Rough figures, taken from calculations and perturbed at random

Within approximate HSE06, interstitial palladium diffusion in θ-alumina (doubly positive) is found to have a migration barrier Em in the [0 1 0] direction of 1.23 eV.